Estimated by a model fitted to DFT

- bulk hexagonal BN, first-neighbour pair formed by one B atom in an interstitial position and Sn occupying one B site: surrogate HSE06 binding energy for all-neutral constituents 3.75 eV
- In0.5Ga0.5As, with In and Ga in alternate (001) planes (the real alloy is mostly random), Cd on Ga's site next to a vacancy of Ga: estimated HSE06 energy lowering upon pairing, Cd_Ga(-1) + v_Ga(-1) + h⁺ → Cd_Ga–v_Ga(-1) 0.24 eV
- molybdenite (MoS2) (P63/mmc), extra, interstitial Cl atom beside Zn at a Mo site: ML-estimated HSE06 association energy for Zn_Mo(-2) + Cl_i(+1) → Zn_Mo–Cl_i(-1) 1.64 eV
- α-quartz SiO2, complex of hafnium at a silicon site and substitutional lithium on the silicon sublattice: ML-estimated HSE06 binding energy evaluated at the valence band's top 1.67 eV
- wurtzite ZnO, complex of Nb on the Zn site and Y in place of one Zn atom: ML-estimated HSE06 binding energy in the neutral charge state -0.2 eV
- monoclinic HfO2, single I atom replacing O and the Si-on-Hf substitution side by side: ML-HSE06 binding energy (positive if they attract) (Fermi level at mid-gap) 2.06 eV
- bixbyite In2O3, Al_In substitutional defect and Y substituting for In side by side: surrogate HSE06 equilibrium binding energy at the host's own trapped hole's level 0.15 eV
- Hf0.5Zr0.5O2 in hafnia's polar orthorhombic form, with Hf and Zr in alternate (001) planes, 1NN complex of a single Sr atom replacing Hf with one Cr atom in an interstitial position: ML-predicted HSE06 binding energy associated with Sr_Hf(-2) + Cr_i(+1) → Sr_Hf–Cr_i(-1) 0.7 eV
- rutile TiO2, Mg on Ti's site next to interstitial Cu: ML-estimated HSE06 binding energy of the complex formed via Mg_Ti(-2) + Cu_i(0) → Mg_Ti–Cu_i(-2) 0.24 eV
- β-Si3N4, Fe atom at an interstitial site beside Na substituting for Si: ML-HSE06 charge-conserving binding energy for Na_Si(-1) + Fe_i(+1) → Na_Si–Fe_i(0) 2.82 eV
- diamond (C), interstitial N and B occupying one C site side by side: ML-estimated HSE06 charge-conserving binding energy for B_C(-1) + N_i(+1) → B_C–N_i(0) 2.01 eV
- 4H-SiC, nearest-neighbor pair of an extra, interstitial N atom and B in place of one Si atom: ML-HSE06 association energy for B_Si(0) + N_i(+1) → B_Si–N_i(+1) 2.83 eV
- cuprite (Cu2O), B_Cu-S_O pair: surrogate HSE06 energy lowering upon pairing, B_Cu(+2) + S_O(0) → B_Cu–S_O(+2) 0.24 eV
- monoclinic ZrO2 (P21/c), nearest-neighbor pair of an extra, interstitial nitrogen atom and substitutional silicon on the zirconium sublattice: surrogate HSE06 complex binding energy for total charge +1 1.43 eV
- zinc-blende InP, one S atom in place of a host P atom next to interstitial C: ML-HSE06 binding energy for E_F pinned at the conduction band's bottom 0.73 eV
- wurtzite BeO, H at an interstitial site with the Zn-on-Be substitution as its nearest neighbour: surrogate HSE06 complex binding energy for total charge +2 -0.76 eV
- zinc-blende GaAs, nearest-neighbour configuration of Al substituting for Ga and a single N atom replacing As: estimated HSE06 binding energy of the neutral pair 0.27 eV
- diamond cubic Si (Fd-3m), Br_Si-N_i complex: estimated HSE06 pair binding energy at total charge 0 1.62 eV
- alpha-Al2O3 (R-3c), boron atom occupying an aluminum site next to sulfur on the oxygen site: surrogate HSE06 fixed-charge binding energy for B_Al(0) + S_O(+2) → B_Al–S_O(+2) 1.94 eV
- β-Ga2O3, barium at a gallium site next to an O_Ga substitution: ML-HSE06 energy released by the reaction Ba_Ga(0) + O_Ga(+1) → Ba_Ga–O_Ga(+1) 2 eV
- wurtzite GaN (P63mc), complex of the K_i defect and an empty Ga lattice site at nearest-neighbour separation: ML-HSE06 binding energy (positive if they attract) (v_Ga(-2) + K_i(+1) → v_Ga–K_i(-1)) 2.56 eV
- wurtzite AlN (P63mc), indium on the aluminum site next to an extra, interstitial nitrogen atom: estimated HSE06 stabilization energy of the pair in In_Al(0) + N_i(+2) → In_Al–N_i(+2) -0.07 eV
- zinc-blende CdTe, C_Cd-F_Te pair: ML-estimated HSE06 fixed-charge binding energy (q = -1) 1.19 eV
- zinc-blende ZnS, Re on Zn's site next to Y on Zn's site: surrogate HSE06 binding energy (positive if they attract) (Fermi level at mid-gap) -0.18 eV
- monoclinic indium gallium zinc oxide InGaZnO4 (P2/m, #10), O-on-Ga antisite defect complexed with interstitial vanadium, ordered alloy: surrogate HSE06 association energy for EF at the VBM (isolated defects minus complex) -0.79 eV
- Si2N2O (Cmc21), Cl on N's site next to Ti on Si's site: ML-estimated HSE06 binding energy (Fermi level at the valence band's top) 0.61 eV
- diamond-cubic Ge, one N atom in place of a host Ge atom next to one Cl atom in place of a host Ge atom: surrogate HSE06 binding energy of the pair in charge state +2 2.75 eV
- bixbyite Sc2O3, Ti-on-Sc substitution adjacent to a vacancy left by a missing Sc atom: ML-predicted HSE06 binding energy (positive if they attract) (between neutral defects) 2.71 eV
- zinc-blende SiGe (F-43m), In on Si's site next to Y on Si's site, an ordered alloy: ML-HSE06 equilibrium binding energy at the conduction band's bottom -0.31 eV
- hexagonal La2O3, B replacing a La atom next to substitutional Lu on the La sublattice: ML-estimated HSE06 binding energy (positive if they attract) (B_La(+1) + Lu_La(0) → B_La–Lu_La(+1)) 0.2 eV